R-3m SrCN2(01-12) on P63mc ZnO(0001)B, fit 4 | ML-r2SCAN+rVV10 (remark: this method failed a lab check) | work of separation per unit area 1.27 J/m^2